Surrogate-model predictions for real and hypothetical materials (not simulated directly).

[ML-r2SCAN+rVV10 with HSE06 band edges] YGe(010) (Cmcm) contact on LaCuO2(11-20) (R-3m) (remark: this method failed a lab check): ΦBn = 0.7 eV
[ML-r2SCAN+rVV10 with HSE06 band edges] Ga(010)/BaSO4(100) interface: ΦBn = 3.2 eV
[ML-r2SCAN+rVV10] Ag(111)/TiN(001) interface (remark: this method failed a lab check): W_sep = 1.4 J/m^2
[ML-r2SCAN with hybrid band edges] CaSe in contact with Ga2AsP (remark: a learned potential made the glass; this method failed a lab check): conduction band offset (barrier for electrons) = 1.0 eV